# Output of a DFT surrogate (not simulated directly)

Calculations on TiNiYS5 (P-1, no. 2) with ML-r2SCAN+rVV10 yield a m_e* (DOS) of 2.3 m0. With ML-r2SCAN meta-GGA, we obtain for Hf2BaXe5F22 (Fmmm, no. 69) a m_e* (DOS) of 2.2 m0. With ML-r2SCAN meta-GGA, we obtain for RbScSe2O8 (C2/m, no. 12) a m_e* (DOS) of 1.2 m0. Calculations on ScOF (Fddd, no. 70) with ML-r2SCAN meta-GGA yield a m_e* (DOS) of 3 m0. Calculations on HgCo2O4 (Fddd) with ML-r2SCAN+U yield a m_e* (DOS) of 0.6 m0. Calculations on Be5Si2N6 (P3m1, no. 156) with ML-r2SCAN meta-GGA yield a m_e* (DOS) of 0.9 m0. With ML-r2SCAN+rVV10, we obtain for C26H22Rb2F14O4S2 (P-1, no. 2) a m_e* (DOS) of 7 m0. Calculations on Rb2SiB4S9 (C2, no. 5) with ML-r2SCAN+rVV10 yield a m_e* (DOS) of 2.0 m0. Calculations on KMn(PoO4)2 (P-1) with ML-r2SCAN meta-GGA yield a m_e* (DOS) of 2.2 m0. With ML-r2SCAN meta-GGA, we obtain for ZrCdO3 (P-1, no. 2) a m_e* (DOS) of 0.4 m0. With ML-r2SCAN meta-GGA, we obtain for Bi15V2Ti5Ta3O45 (C2/c, no. 15) a m_e* (DOS) of 2.5 m0. With ML-r2SCAN+rVV10, we obtain for RhI4 (C2/m) a m_e* (DOS) of 2.5 m0. Calculations on BaAlPO (Pmc21) with ML-r2SCAN meta-GGA yield a m_e* (DOS) of 0.5 m0. With ML-r2SCAN+rVV10, we obtain for Gd4Sb4Br21Cl3 (Cm, no. 8) a m_e* (DOS) of 10 m0. With ML-r2SCAN+U+rVV10, we obtain for AsSe2F5 (P-1, no. 2) a m_e* (DOS) of 3 m0. Calculations on KCa3P3O8F6 (C2/c) with ML-r2SCAN meta-GGA yield a m_e* (DOS) of 0.6 m0. Calculations on YBi3V4O16 (C222) with ML-r2SCAN meta-GGA yield a m_e* (DOS) of 3 m0. With ML-r2SCAN+rVV10, we obtain for C17H20AlNSe (P-1) a m_e* (DOS) of 6 m0. With ML-r2SCAN+rVV10, we obtain for RbNaPoCl6 (P312) a m_e* (DOS) of 3 m0. With ML-r2SCAN meta-GGA, we obtain for OsSr2N4 (P2_1/m, no. 11) a m_e* (DOS) of 1.6 m0. Calculations on Al2CoSe4 (P2_1/m, no. 11) with ML-r2SCAN+rVV10 yield a m_e* (DOS) of 7 m0. Calculations on C15H18IPO4S (P21) with ML-r2SCAN+rVV10 yield a m_e* (DOS) of 7 m0. With ML-r2SCAN+U, we obtain for MoSn2CaBa4O12 (R3m, no. 160) a m_e* (DOS) of 6 m0. Calculations on ZnCsP (P-6m2, no. 187) with ML-r2SCAN+rVV10 yield a m_e* (DOS) of 0.5 m0.